Learned estimates of DFT results

With an ML model of the study of a defect (r2SCAN+rVV10, against HSE06's band edges), we obtain for a Si substitutional on Sb (SiSb) in GaGeSbO6 (P42nm) (remark: further charges may be stable) a defect formation energy at mid-gap under the most favorable growth conditions of 2.64 eV. Calculations on a vacant Sb site (VSb) in CsMgGa2Si28Sb7 (C2/m) (under the most favorable growth conditions for the defect) with ML-r2SCAN with HSE06 band edges (remark: further charges may be stable) yield a defect formation energy E^f for a mid-gap Fermi level of 2.30 eV. Calculations on Ge vacancy in GePS (Pnna) (in the growth that favours it most) with ML-r2SCAN+rVV10 with HSE06 band edges (remark: further charges may be stable) yield a defect formation energy E^f for a mid-gap Fermi level of 2.27 eV. With ML-r2SCAN with HSE06 band edges, we obtain for a Rb substitutional on Ba (RbBa) in Ba3(AsO4)2 (R-3m) (under the most favorable growth conditions for the defect) (remark: further charges may be stable) a defect formation energy E^f for a mid-gap Fermi level of -0.75 eV. Calculations on a Cl substitutional on O (ClO) in Zn2BeO3 (Imm2) (under the most favorable growth conditions for the defect) with ML-r2SCAN with HSE06 band edges (remark: further charges may be stable) yield a defect formation energy E^f for a mid-gap Fermi level of 0.45 eV. With ML-r2SCAN+rVV10 with HSE06 band edges, we obtain for antisite Rb on the Si sublattice (RbSi) in RbSnGeSiP3 (Cmc21) (under the most favorable growth conditions for the defect) (remark: further charges may be stable) a defect formation energy E^f for a mid-gap Fermi level of 3.06 eV. Calculations on a Ho-for-Sn substitution in ordered Sn<sub>0.5</sub>Ge<sub>0.5</sub>O<sub>2</sub> (I4<sub>1</sub>md) (at the chemical potential limit most favorable to the defect) with ML-r2SCAN with HSE06 band edges (remark: further charges may be stable) yield a defect formation energy E^f for a mid-gap Fermi level of 2.63 eV. With ML-r2SCAN with HSE06 band edges, we obtain for antisite Te on the Sb sublattice (TeSb) in Cs3BaZrSbTe3 (P21/c) (under the most favorable growth conditions for the defect) (remark: further charges may be stable) a defect formation energy E^f for a mid-gap Fermi level of 0.43 eV. Calculations on Li on Mg's site in CaMg2Bi2 (P-3m1) (in the growth that favours it most) with ML-r2SCAN+rVV10 with HSE06 band edges (remark: further charges may be stable) yield a defect formation energy E^f for a mid-gap Fermi level of -0.25 eV. With ML-r2SCAN+rVV10 with HSE06 band edges, we obtain for a K substitutional on Ba (KBa) in Ba12Sb5Mo2As3O14 (P1) (under the most favorable growth conditions for the defect) (remark: further charges may be stable) a defect formation energy E^f for a mid-gap Fermi level of 0.09 eV. Calculations on a Sb substitutional on Te (SbTe) in InGa2Te3 (C2/m) (under the most favorable growth conditions for the defect) with ML-r2SCAN+rVV10 with HSE06 band edges (remark: further charges may be stable) yield a defect formation energy E^f for a mid-gap Fermi level of 0.41 eV. With an ML model of the study of a defect (r2SCAN, against HSE06's band edges, with one trapped carrier's self-interaction removed), we obtain for a Hg substitutional on In (HgIn) in In2O3 (Ia-3) (remark: further charges may be stable) a defect formation energy at mid-gap under the most favorable growth conditions of 2.15 eV. Calculations on a native O interstitial (O_i) in BiAgO2 (P212121) (under the most favorable growth conditions for the defect) with ML-r2SCAN with HSE06 band edges (remark: further charges may be stable) yield a defect formation energy E^f for a mid-gap Fermi level of 0.87 eV. With ML-r2SCAN with HSE06 band edges, we obtain for a vacant Ca site (VCa) in CaSiO3 (Pnma) (under the most favorable growth conditions for the defect) (remark: further charges may be stable) a defect formation energy E^f for a mid-gap Fermi level of -0.62 eV. With ML-r2SCAN with HSE06 band edges, we obtain for a vacant Sc site (VSc) in LaSc3O6 (Ia-3) (under the most favorable growth conditions for the defect) (remark: further charges may be stable) a defect formation energy E^f for a mid-gap Fermi level of 1.42 eV. With ML-r2SCAN with HSE06 band edges, we obtain for a La substitutional on Ca (LaCa) in Ca2ZrO4 (Pbam) (under the most favorable growth conditions for the defect) (remark: further charges may be stable) a defect formation energy E^f for a mid-gap Fermi level of -1.30 eV.